compound; method; remark; W_sep (unrelaxed) [J/m^2]
largely disordered AuBe on amorphous Al2O3; ML-DFT-r2SCAN; a learned potential made the glass; 2.3
largely disordered CaTl deposited on amorphous HfO2, with 7 O/nm² at the interface; ML-DFT-r2SCAN; a learned potential made the glass; 3.3
Ca3Mo deposited on amorphous HfO2; ML-DFT-r2SCAN; a learned potential made the glass; 2.9
Cr3Ga deposited on amorphous ZrO2; ML-DFT-r2SCAN; a learned potential made the glass; 1.7
Lu3Ni deposited on amorphous ZrO2, with 2 O/nm² at the interface; ML-DFT-r2SCAN; a learned potential made the glass; 4.8
crystalline TiZrC2 deposited on amorphous HfO2; ML-DFT-r2SCAN; a learned potential made the glass; 1.8
crystalline Hf3YN4 on amorphous Al2O3; ML-DFT-r2SCAN; a learned potential made the glass; 1.3
Ni3Tc deposited on amorphous ZrO2; ML-DFT-r2SCAN; a learned potential made the glass; 2.0
FeZn deposited on amorphous Al2O3; ML-DFT-r2SCAN; a learned potential made the glass; 0.8
crystalline Nb3IrC4 deposited on amorphous HfSiO4, with 4.5 O/nm² at the interface; ML-DFT-r2SCAN; a learned potential made the glass; 1.7
In3La deposited on amorphous HfSiO4; ML-DFT-r2SCAN; a learned potential made the glass; 1.3
crystalline Mo3Zn on amorphous ZrO2 with 7 O/nm² between them; ML-DFT-r2SCAN; a learned potential made the glass; 2.6
largely disordered Zr3Zn deposited on amorphous Al2O3; ML-DFT-r2SCAN; a learned potential made the glass; 3.6
Ru3Fe on amorphous Al2O3; ML-DFT-r2SCAN; a learned potential made the glass; 1.6
Sr3Tc on amorphous ZrO2; ML-DFT-r2SCAN; a learned potential made the glass; 3.0
CdW deposited on amorphous HfO2; ML-DFT-r2SCAN; a learned potential made the glass; 0.8